A fitted model's guesses for known or invented materials:

crystal & space group & method & formation energy from the elements [eV atom⁻¹] \\
\hline
Sr2CuZn2 & C2/m & ML-r2SCAN & -0.16 \\